Surrogate-model predictions

| crystal | symmetry | system | functional | result |
|---|---|---|---|---|
| silicon | - | nearest-neighbour configuration of the Mn-on-Si substitution and one Mn atom in an interstitial position | ML-HSE06 | binding energy when E_F lies at the conduction band's bottom 1.41 eV |
| 3C-SiC | F-43m | boron substituting for carbon next to calcium at a carbon site | ML-HSE06 | energy released by the reaction B_C(-1) + Ca_C(0) → B_C–Ca_C(-1) 0.81 eV |